Surrogate-model predictions

P4/mmm NbIr(110) on an I4/mcm RbN$_3$(001) substrate by estimated r2SCAN+rVV10 (remark: this method failed a lab check: work of separation) → work of separation 1.4 J/m^2
Fm-3m TaC(100) on Fm-3m TbTe(100) by estimated r2SCAN+rVV10 → work of separation 1.2 J/m^2
P63/mmc AuSn(0001) on P42/nmc HgI2(001) by estimated r2SCAN+rVV10 (remark: this method failed a lab check: work of separation) → work of separation 0.6 J/m^2
P63/mmc WB2(0001) on Fddd Sc2Se3(001) by estimated r2SCAN+rVV10 (remark: this method failed a lab check: work of separation) → work of separation 1.8 J/m^2
Pm-3m PrHg(110) on R-3m RbHoO2(0001) by estimated r2SCAN+rVV10 (remark: this method failed a lab check: work of separation) → work of separation 0.3 J/m^2
P4/mmm CuAu(101) on an I4/mmm WSi$_2$(001) substrate by estimated r2SCAN+rVV10 → work of separation 2.9 J/m^2
Fm$\bar{3}$m SrF$_2$(110) on a Cmcm BaCu$_4$S$_3$(011) substrate by estimated r2SCAN+rVV10 → work of separation 0.4 J/m^2
Pnma CaZrO$_3$(001) on a Pm$\bar{3}$m KZnF$_3$(110) substrate by estimated r2SCAN+rVV10 → work of separation 2.1 J/m^2
Pm$\bar{3}$m HfRu(110) on a Fm$\bar{3}$m BaO(100) substrate by estimated r2SCAN+rVV10 (remark: this method failed a lab check: work of separation) → work of separation 1.1 J/m^2
Pm$\bar{3}$m TmIn$_3$(111) on a Fm$\bar{3}$m CdF$_2$(111) substrate by estimated r2SCAN+rVV10 (remark: this method failed a lab check: work of separation) → work of separation 1.2 J/m^2
Fd$\bar{3}$m ScNi$_2$(110) on a Pnma CaZrO$_3$(001) substrate by estimated r2SCAN+rVV10 (remark: this method failed a lab check: work of separation) → work of separation 2.1 J/m^2
R$\bar{3}$m Ti$_8$C$_5$(01$\bar{1}$2) on a Pnnm CuSe$_2$(101) substrate by estimated r2SCAN+rVV10 → work of separation 3.6 J/m^2
C2/m Ni3Sn4(100) on Fm-3m VH2(111) by estimated r2SCAN+rVV10 → work of separation 2.3 J/m^2
P-6m2 LiPd(0001) on P63/mmc K3Sb(0001) by estimated r2SCAN+rVV10 (remark: this method failed a lab check: work of separation) → work of separation 0.8 J/m^2
P6$_3$/mmc Ti(10$\bar{1}$1) on a P6$_3$/mmc Er(0001) substrate by estimated r2SCAN+rVV10 → work of separation 3.1 J/m^2
W(110)/BiOCl(001) (matlockite structure) by estimated r2SCAN+rVV10 (remark: this method failed a lab check: a work of adhesion's change between two substrates) → work of separation 0.6 J/m^2